Rough figures, taken from calculations and perturbed at random

1. 3C-carborundum, hydrogen at an interstitial site next to carbon-site oxygen: approximate HSE06 (+3/+1) defect level above the top of the valence band 0.18 eV